Machine-learning estimates, not calculations

wurtzite aluminum nitride, Re_Al–Mg_Al center
functional: estimated HSE06 hybrid DFT
remark: shallow levels aren't counted
transition level ε(+/2+) measured from the VBM: 0.75 eV

m-hafnia, Cu_i–W_Hf center
functional: ML-predicted HSE06 hybrid DFT
remark: shallow levels aren't counted
transition level ε(3+/4+) measured from the VBM: 1.73 eV